Estimates, from a fitted model

Co1.32Ni0.68Zn11; ML-estimated Poissons ratio; 0.30